trigonal GeO₂(10-10) with a body-centered tetragonal In(001) overlayer, lattice match 2 | ML-r²SCAN+rVV10 with HSE06 band edges (remark: this method failed a lab check) | n-type barrier height 1.6 eV